Formula, Symmetry, Method, Θ_D from the first moment of the phonon DOS [K]
Cu₂InAlO₂S₂, C2, ML-r²SCAN, 530
CaGeN₂, Pna2₁, ML-r²SCAN, 746